# Surrogate-model predictions for real and hypothetical materials (not first-principles results)

When a (213̄0)-oriented surface of LiTlGe in P6₃mc is calculated with ML-r2SCAN, the electron work function is 3.68 eV.

We ran ML-HSEsol on Mn₂(PO₄)Cl in Pna2₁ and found that its estimated energy gap is 5.15 eV.

When a (001)-oriented surface of NaRh₃O₆ in I4₁/amd is calculated with ML-RPBE, the hydrogen adsorption energy calculated with the RPBE functional is -0.99 eV.

We ran ML-r²SCAN+rVV10 on a cubic NiAl(111)/trigonal CaSb₂O₆(101̄1) stack (remark: this method failed a lab check) and found that its work of separation per unit area is 2.40 J/m^2.